Output of a DFT surrogate for real and hypothetical materials

Formula	Symmetry	Case	Theory	Remark	Result
Sc2ZnPd4Au5	Cmmm, orthorhombic	-	ML-r2SCAN	-	shear modulus of elasticity 47 GPa
BeSn gate electrode on a-Al2O3	-	-	ML-r2SCAN	a learned potential made the glass; this method failed a lab check	effective gate work function φm,eff 3.9 eV
BaPdNF6	P1, triclinic	-	ML-r2SCAN	-	heat of formation -2.2 eV/atom
Bi2TeO6(010)/LaGaO3(001) junction, fit 2	-	-	ML-r2SCAN+rVV10 with HSE06 band edges	-	valence-band edge of Bi2TeO6 above that of LaGaO3 0.2 eV
amorphous SbSeS (atomic ratio Sb:Se:S = 32:19:49)	-	-	an ML model of a learned potential	-	mass density ρm 4.1 g/cm^3
Ho3Os4Si13(221) slab	Pm-3n, cubic	-	ML-r2SCAN	-	E_surf 1.6 J/m^2
BaTiN2	Pna21	(100) surface	ML-LDA	-	ionization potential (IP) 2.6 eV
largely disordered La3Os gate electrode on a-ZrO2	-	-	ML-r2SCAN	a learned potential made the glass	unrelaxed interfacial separation energy per unit area 4.2 J/m^2
PoSn23O48	Cm, monoclinic	-	ML-r2SCAN+U	-	shear modulus of elasticity 92 GPa
InSe	P63/mmc, hexagonal	P substituting for Se	ML-DD-RSH-CAM	further charges may be stable	E(0/-1) - E_VBM 0.4 eV
Ag2ScSbS4	Pmn21	-	ML-r2SCAN+rVV10	-	electron effective mass 0.8 m₀
Ga2Te3(31-1) slab	C2/m, monoclinic	from the bulk band edges	ML-HSE06	-	ionization potential (IP) 5.3 eV
Na2Mn(SeO4)2·2H2O	P-1, triclinic	-	ML-HSE06	-	electronic dielectric constant 2.6
CoAsO4	C2/m	(010) surface, from the bulk band edges	ML-HSE06	-	ionization potential (IP) 9.1 eV
Al0.4375Ga0.5625As/Ge on InP(001)	-	-	ML-HSE06 + spin-orbit coupling	this method failed a lab check	conduction-band edge of Ge above that of Al0.4375Ga0.5625As -0.5 eV
CaY2O4	Pnma, orthorhombic	-	ML-r2SCAN	-	static relative permittivity 24